Estimates for ideal, clean interfaces

tantalum(100)/tellurium(10$\bar{1}$0) stack by ML-predicted r2SCAN+rVV10 (remark: this method failed a lab check: work of separation) -> work of separation 3.65 J/m²
dimolybdenum nitride (001)/platinum dioxide (100) stack by ML-predicted r2SCAN+rVV10 (remark: this method failed a lab check: work of separation) -> work of separation 4.22 J/m²
titanium(10$\bar{1}$1)/gallium(111) stack by ML-predicted r2SCAN+rVV10 -> work of separation 3.51 J/m²
P4/mmm Ba2Nb5O9(001) on P21/c NdSe2(100) by ML-predicted r2SCAN+rVV10 (remark: this method failed a lab check: work of separation) -> work of separation 1.35 J/m²